Machine-learning estimates, not calculations

Calculations on P on O's site next to W on Hf's site in HfZrO4 (space group Pc) (an ordered alloy) with ML-estimated hybrid DFT (HSE06) (remark: shallow levels aren't counted) yield a (+5/+7) thermodynamic transition level below the conduction band edge of 3.84 eV.

Calculations on the (C(O)–H(i)) defect complex in cassiterite (SnO2) with estimated hybrid DFT (HSE06) (remark: shallow levels aren't counted) yield a (+5/+7) thermodynamic transition level below the conduction band edge of 1.97 eV.